README: all listed values are machine-learned estimates of what the stated method would give and should not be cited as calculations or measurements. Some random noise has been added.

At the ML-estimated HSE06 level, the incremental interstitial binding energy for an interstitial H atom bound to a dopant-vacancy complex of composition Zn4V in germanium (remark: all defects neutral) is about 2.5 eV.
Within ML-estimated r2SCAN, the work of adhesion (energy per area to part the interface into relaxed surfaces, leaving the impurity where the energy is lower) for the Sn(100)-on-MoB2(10-14) (rhombohedral MoB2 structure) interface carrying an amount of O equivalent to 0.90 ML (remark: not checked against measurements) comes to 0.85 J/m².
Going by ML-estimated HSE06, the trapping energy (energy released when the neutral cluster binds one more neutral interstitial) for an extra Pt atom between lattice sites trapped by a cluster of one Al substituted next to a vacancy in Si should be 4.2 eV.
We report the ML-estimated r2SCAN interfacial segregation energy (energy at the preferred interface site, taking the semiconductor interior as zero) for the Ni2Ga3/Si(110) heterointerface hosting a substitutional Sb atom (remark: an idealized interface) as -0.9 eV.
The ML-estimated r2SCAN value of the bulk-to-interface segregation energy for one Ru atom in an interstitial position in the interfacial region of CuSe2/Si(001) (remark: an idealized interface) is -1.03 eV.
In the case of the Sb2C2V complex in silicon, the full dissociation energy (cost of separating the cluster into a vacancy and individual dopants, all neutral) from ML-estimated HSE06 is 4.6 eV.
Within ML-estimated HSE06, the complex binding energy (sum of the two neutral formation energies minus that of the neutral pair) for the first-neighbour pair formed by Nb on the W sublattice and the H_S substitutional defect in bulk 2H-WS2 comes to 0.8 eV.
Density functional theory with ML-estimated r2SCAN puts the relaxed separation work for an overlayer of W(110) on B-ended Mo2B(001) (CuAl2 structure) with 13.1 Cl atoms per square nanometre at the buried interface (remark: not checked against measurements) at 1.14 J/m².
Next is Pt(111) on Ti-ended 211 MAX-type Ti2AlC(0001) with a sheet density of 1.1e15 O atoms per cm² between them (remark: not checked against measurements), where ML-estimated r2SCAN puts the relaxed film-substrate work of separation at 0.3 J/m².
In the case of substitutional N on the Ge site at an interface site in the Ni2Si (Co2Si type)/Ge(001) stack (remark: an idealized interface), the energy of segregation (dopant at the optimal interface site minus dopant in the semiconductor) from ML-estimated r2SCAN is about -1.3 eV.
ML-estimated HSE06 puts the pair dissociation energy (energy needed to split the neutral pair into isolated neutral defects) for the 1NN complex of the Bi_O substitutional defect with one Au atom in place of a host Y atom in bixbyite Y2O3 at about 3.4 eV.
The predicted relaxed separation work (lower of the values for leaving the impurity on the film or on the substrate) for the Ir(001)/TiO2-ended BaTiO3(001) (cubic perovskite structure) interface with S impurities at 1.1e15 cm⁻² (remark: not checked against measurements), using ML-estimated r2SCAN, is 0.1 J/m2.
The ML-estimated r2SCAN result for the segregation energy (final minus initial energy as the dopant leaves the semiconductor interior for the best interface site) of the In_Si substitutional defect placed at the amorphous Ti0.8Si0.2O2-on-SiGe(001) interface (remark: an idealized interface; a learned potential made the glass) is -0.5 eV.
What does ML-estimated r2SCAN give for the segregation energy (minimum dopant energy over interface sites minus its energy within the semiconductor) of F at an interstitial site at the Nb3Sn/Si(001) interface (remark: an idealized interface)? -1.77 eV.
What does ML-estimated r2SCAN give for the segregation energy (best interface site versus semiconductor bulk, negative values favour pile-up) of a single Al atom replacing Si at the interface that Si(001) forms with ScRh3 (relaxed from COD 2310176) (remark: an idealized interface)? about -1.6 eV.
The ML-estimated r2SCAN functional places the relaxed work of separation for Tl(0001) bonded to W2C(111) (ζ-Fe2N structure) with an amount of B equivalent to 0.50 ML in between (remark: not checked against measurements) at 1.0 J/m2.
The value we adopt for the ML-estimated r2SCAN interfacial segregation energy of a single As atom replacing Si where EuSi2 (ThSi2 type) meets Si(110) (remark: an idealized interface) is -1.91 eV.
Going by ML-estimated HSE06, the sequential binding energy (energy with which the preformed neutral cluster holds one further neutral interstitial) for a complex of one vacancy and three Te on adjoining lattice sites in Si (Fd-3m) after capturing the Mo_i defect should be 1.33 eV.
